Task: estimate the ML-r²SCAN+rVV10 result for lead(111)/osmium dioxide (110) (remark: this method failed a lab check).
Answer: interfacial cleavage energy 1.5 J/m2

Task: estimate the ML-r²SCAN+rVV10 result for a film of cubic Ca$_3$SnO(100) on orthorhombic yttrium orthoferrite (110) (remark: this method failed a lab check).
Answer: work of separation (WoS) 1.8 J/m2